Estimates, from a fitted model

For each compound: ML-estimated Debye characteristic temperature [K]; ML-estimated volume per atom [Å³]
MgSiPd$_2$ is 300 14.44
PtFeO$_2$ is 390 11.26
BaZn2Te2O is 210 26.1
Mo$_4$KSb$_{12}$ is 240 24.6
In5AlO6 is 320 16.07
AlLa$_6$Si$_{15}$ is 380 20.5
hexagonal Ge$_3$W$_7$ (P6$_3$mc) is 370 15.14
HoAsSe is 280 21.7
InH$_{10}$N$_2$OF$_5$ is 340 8.59
Lu0.08Sm0.92VO4 is 410 13.93
Ga$_{0.5}$Ge$_{0.5}$Rh$_{1.08}$ is 330 13.91
strontium thulium nickel oxide (SrTm$_{2}$NiO$_{5}$) is 380 12.64
AsB$_{0.95}$Ga$_{0.05}$ is 630 14.10
Ir$_4$Ga$_3$Si$_4$ is 320 14.76
CeCo3CuB is 360 12.73